Estimated by a model fitted to DFT

According to estimated HSE06, a Ge–Sc defect pair (Ge_C–Sc_Si) in 4H-SiC has a binding energy of the complex for (Ge_C-Sc_Si)³⁺ formed from Ge_C¹⁺ + Sc_Si⁰ + 2 h⁺ (positive = bound) of 1.32 eV.
According to ML-estimated HSE06, Nb on Hf's site next to Ta on Hf's site in monoclinic HfO2 in P21/c has a binding energy of the complex for (Nb_Hf-Ta_Hf)²⁻ formed from Nb_Hf¹⁻ + Ta_Hf¹⁻ (positive = bound) of -0.07 eV.
At the estimated HSE06 level, a Cu–F defect pair (Cu_i–F_i) in θ-Al2O3 in C2/m shows a binding energy of the complex for (Cu_i-F_i)²⁺ formed from Cu_i²⁺ + F_i⁰ (positive = bound) of 0.98 eV.
At the ML-estimated HSE06 level, a Be–Ga defect pair (Be_i–Ga_i) in GaN shows a binding energy of the complex for EF at the VBM (positive = bound) of -2.05 eV.
At the estimated HSE06 level, a vacancy of Si next to interstitial H in α-quartz SiO2 in P3221 (remark: shallow levels aren't counted) shows an ε(1-/2-) − Ev of 4.89 eV.
At the ML-predicted HSE06 level, Mn on Al's site next to Sc on Al's site in wurtzite AlN in P63mc shows a binding energy of the complex for (Mn_Al-Sc_Al)⁰ formed from Mn_Al⁰ + Sc_Al⁰ (positive = bound) of 0.12 eV.
According to estimated HSE06, a Pt–S defect pair (Pt_Ge–S_Ge) in Ge has a binding energy of the complex for (Pt_Ge-S_Ge)²⁺ formed from Pt_Ge⁰ + S_Ge²⁺ (positive = bound) of 1.04 eV.
According to ML-predicted HSE06, a Be–Sr defect pair (Be_Zr–Sr_Zr) in monoclinic ZrO2 has a binding energy of the complex for (Be_Zr-Sr_Zr)⁴⁻ formed from Be_Zr²⁻ + Sr_Zr²⁻ (positive = bound) of -0.06 eV.